Machine-learning estimates, not calculations

baddeleyite-type HfO$_{2}$, F$_{i}$–Li$_{i}$ complex by surrogate hybrid DFT (HSE06) -> binding energy E$_{b}$ (Fermi level at the host's own trapped hole's level, energy released on pairing) 0.03 eV
4H-SiC [#186], Ga$_{C}$–La$_{C}$ complex by ML-estimated hybrid DFT (HSE06) (remark: shallow levels aren't counted) -> (-/2-) defect level above the top of the valence band 2.72 eV
Al2O3 [R-3c], Na migration by the vacancy mechanism, corundum, on Al's site, paired with a vacancy of Al, charge -5 by surrogate DFT (r2SCAN) -> migration barrier 2.5 eV
monoclinic ZrO$_{2}$, Ca$_{Zr}$–Zr$_{i}$ complex by surrogate hybrid DFT (HSE06) -> binding energy E$_{b}$ (neutral defects, energy released on pairing) 7.57 eV
Ga$_{2}$O$_{3}$ [#12], Ta$_{i}$ migration, β-phase, q = +4 by ML-estimated DFT (r2SCAN) -> migration barrier 1.48 eV
quartz (SiO$_{2}$) [#154], P$_{Si}$–H$_{i}$ complex by ML-estimated hybrid DFT (HSE06) -> binding energy E$_{b}$ (P$_{Si}^{•}$ + H$_{i}$′ ⇌ (P$_{Si}$–H$_{i}$)$^{×}$, energy released on pairing) 2.45 eV
wurtzite GaN [P63mc], Sr on Ga's site next to Zn on Ga's site by ML-predicted hybrid DFT (HSE06) (remark: shallow levels aren't counted) -> (0/-) defect level above the top of the valence band 0.64 eV
diamond-cubic Ge [#227], In$_{Ge}$–Te$_{Ge}$ complex by surrogate hybrid DFT (HSE06) -> binding energy E$_{b}$ (In$_{Ge}$′ + Te$_{Ge}^{••}$ ⇌ (In$_{Ge}$–Te$_{Ge}$)$^{•}$, energy released on pairing) 0.89 eV
ZrHfO$_{4}$ [#7], Mg$_{Hf}$–O$_{i}$ complex, alloy with ordered site occupancy by ML-estimated hybrid DFT (HSE06) -> binding energy E$_{b}$ (Mg$_{Hf}$′′ + O$_{i}$′′ ⇌ (Mg$_{Hf}$–O$_{i}$)′′′′, energy released on pairing) -0.12 eV
diamond cubic Si [#227], Ge$_{Si}$–Pd$_{Si}$ complex by ML-hybrid DFT (HSE06) (remark: shallow levels aren't counted) -> (2+/+) defect level above the top of the valence band 0.02 eV
h-BN [#194], P$_{B}$–Fe$_{i}$ complex by estimated hybrid DFT (HSE06) (remark: shallow levels aren't counted) -> (+/0) defect level below the bottom of the conduction band 2.7 eV
WSe2 [P63/mmc], Br migration by the interstitial mechanism, bulk 2H, charge +1 by ML-DFT (r2SCAN) -> migration barrier 0.79 eV